Approximate values: calculated results with some random noise added.

Density functional theory with approximate r²SCAN (VASP, relaxed) puts the bulk-to-site segregation energy for the tin dopant replacing silicon at film site 3, next to 7 Ti and 3 Si atoms, in sample 14 of an amorphous Ti₀.₅₀Si₀.₅₀ contact to silicon at about 0.4 eV.
The table lists the approximate r²SCAN (VASP, relaxed, spin orbit: False) bulk-to-site segregation energy for In for Si in plane 3 (site 2, with 4 Si as neighbours) at a contact of amorphous Ti0.50Si0.50 on Si, sample 10 as about -0.86 eV.
Approximate HSE06 (VASP, unrelaxed) puts the bulk-to-site segregation energy for P for Si in plane 3 (site 1, with 4 Si as neighbours) at a contact of amorphous Ti0.50Si0.50 on Si, wide sample 1 at -0.4 eV.
The approximate r²SCAN (VASP, relaxed, k points: 4) functional places the bulk-to-site segregation energy for the phosphorus dopant replacing silicon at film site 12, next to 4 Ti and 4 Si atoms, in sample 1 of an amorphous Ti₀.₃₃Si₀.₆₇ contact to silicon at about -0.90 eV.
What does approximate r²SCAN (VASP, unrelaxed, k points: 4) give for the bulk-to-site segregation energy of Ga for Si in plane 5 (site 1, with 1 Ge and 3 Si as neighbours) at a contact of amorphous Ti0.33(Si,Ge)0.67 on Si0.5Ge0.5, sample 4? about -0.2 eV.
When the boron dopant replacing silicon at film site 11, next to 5 Ti and 3 Si atoms, in sample 4 of an amorphous Ti₀.₃₃Si₀.₆₇ contact to silicon is treated with approximate r²SCAN (VASP, relaxed, force limit: 0.01), the bulk-to-site segregation energy is -0.74 eV.
Going by approximate r²SCAN (Ansatz, unrelaxed, k points: 2), the bulk-to-site segregation energy for sample 4 of the contact of amorphous Ti₀.₅₀(Si,Ge)0.50 on Si₀.₅Ge₀.₅ with Ge replaced by Ga at plane 4, site 3 (1 Ge and 3 Si neighbours) should be about -0.1 eV.
